Machine-learning estimates, not calculations

- Sc2O3 (Ia-3), interstitially diffusing C in charge state +2, bixbyite: estimated r2SCAN migration barrier 1.87 eV
- ZnSe, -1 state of Mn(Zn) diffusing via V(Zn), zinc-blende: surrogate r2SCAN hopping barrier for long-range diffusion 1.36 eV
- AlN, Mn_int(0), wurtzite: ML-estimated HSE06 kinetic barrier to long-range diffusion 1.16 eV
- LiTaO3 (R3c), In atom at an interstitial site with charge +3, rhombohedral: ML-predicted r2SCAN kinetic barrier to long-range diffusion 2.37 eV
- HfO2 (P21/c), iron migration by the interstitial mechanism, monoclinic, charge +3: surrogate r2SCAN hopping barrier for long-range diffusion 3.29 eV
- AlAs, S_As bound to a nearest-neighbour As vacancy [0], zinc-blende: ML-r2SCAN kinetic barrier to long-range diffusion 2.54 eV
- C (Fd-3m), substitutional S on the C sublattice diffusing with a C vacancy with charge -2, diamond-cubic: ML-estimated HSE06 migration barrier 7.51 eV
- SnO (P4/nmm), Cr_int with charge +3, tetragonal: ML-predicted HSE06 energy barrier for diffusion (excluding formation) 0.97 eV
- MoS2, interstitial Cl atom in the +1 charge state, bulk 2H: estimated r2SCAN activation energy for migration 0.74 eV
- Ga2O3 (C2/m), interstitial Pd diffusion, β-phase, charge +2: ML-estimated r2SCAN rate-limiting migration barrier 0.78 eV
- InP, W_In-V_In pair in charge state -2, zinc-blende: surrogate r2SCAN migration barrier 2.03 eV
- cuprite Cu2O, Co interstitial, q = +3: estimated r2SCAN hopping barrier for long-range diffusion 0.95 eV
- monoclinic ZrO2, Fe_i [+2]: surrogate HSE06 rate-limiting migration barrier 3.16 eV
- GaN (P63mc), F_i [+1], wurtzite: estimated r2SCAN long-range migration barrier 1.84 eV
- SiC, Cu in interstitial configuration carrying total charge 0, 4H: estimated r2SCAN migration barrier 1.2 eV
- HfZrO4, Al interstitial in charge state +1, ordered ferroelectric: surrogate r2SCAN activation energy for migration 2.08 eV
- GaAs (F-43m), substitutional Fe on the Ga sublattice diffusing with a Ga vacancy in the -1 charge state, zinc-blende: ML-estimated HSE06 hopping barrier for long-range diffusion 2.23 eV
- ZnO (P63mc), interstitial Cr diffusion, wurtzite, charge 0: estimated HSE06 activation energy for migration 0.84 eV
- TiO2 (P42/mnm), I_i^+3, rutile: ML-r2SCAN migration enthalpy 1.47 eV
- MgO (Fm-3m), Sb interstitial carrying total charge +3, rock-salt: ML-estimated r2SCAN migration enthalpy 2.2 eV
- zinc-blende ZnTe, Zr substituting Zn and migrating via a Zn vacancy with charge 0: ML-estimated r2SCAN rate-limiting migration barrier 1.52 eV
- ZnS (F-43m), Ge migration by the vacancy mechanism, zinc-blende, on Zn's site, paired with a vacancy of Zn, charge -2: ML-HSE06 migration energy 1.67 eV
- bcc Mo, K substituting Mo and migrating via a Mo vacancy: surrogate r2SCAN kinetic barrier to long-range diffusion 1.79 eV
- SiO2, interstitial Zr atoms carrying total charge +1, α-quartz: estimated HSE06 rate-limiting migration barrier 0.53 eV
- In0.5Ga0.5As, with In and Ga in alternate (001) planes (the real alloy is mostly random), diffusing B interstitials [-1]: estimated HSE06 long-range migration barrier 1.08 eV
- Y2O3, +2 state of vacancy-mediated S_O (V_O partner), bixbyite: ML-estimated r2SCAN migration barrier 1.63 eV
- Y3Al5O12 (Ia-3d), ruthenium migration by the interstitial mechanism, garnet, charge +1: estimated HSE06 migration enthalpy 0.95 eV
- Si (Fd-3m), Sb(i) in the -1 charge state, diamond-cubic: ML-predicted r2SCAN migration barrier 0.84 eV
- orthorhombic Si2N2O, Lu in interstitial configuration carrying total charge +3: ML-estimated r2SCAN diffusion barrier 1.41 eV
- bcc W, B(W) diffusing via V(W): surrogate r2SCAN kinetic barrier to long-range diffusion 1.83 eV
- quartz-type GeO2, Co interstitial in charge state 0: surrogate r2SCAN energy barrier for diffusion (excluding formation) 0.39 eV
- TiN, Sb_N-V_N pair, rock-salt: estimated r2SCAN activation energy for migration 3.95 eV